Surrogate-model predictions

ZrSiO4 [I41/amd], Br migration by the interstitial mechanism, zircon-type, charge +1 by surrogate HSE06 → migration barrier 0.27 eV
SiC, +1 state of Ru_i, 3C by ML-predicted r2SCAN → migration energy 2.17 eV
Al2O3 [C2/m], Re migration by the vacancy mechanism, θ-phase, on Al's site, paired with a vacancy of Al, charge -1 by ML-predicted r2SCAN → hopping barrier for long-range diffusion 3.19 eV
BAs, +4 state of Zr on interstitial sites, zinc-blende by surrogate r2SCAN → kinetic barrier to long-range diffusion 2.8 eV
Ge [Fd-3m], Te migration by the vacancy mechanism, diamond-cubic, on Ge's site, paired with a vacancy of Ge, charge -1 by estimated r2SCAN → migration energy 1.15 eV
CdTe [F-43m], +3 state of diffusing Co interstitials, zinc-blende by surrogate HSE06 → migration enthalpy 0.8 eV
La2O3, Co in interstitial configuration in the +2 charge state, hexagonal by ML-predicted r2SCAN → rate-limiting migration barrier 0.92 eV
SrTiO3 [I4/mcm], +2 state of Mo in interstitial configuration, tetragonal by ML-estimated r2SCAN → diffusion barrier 1.69 eV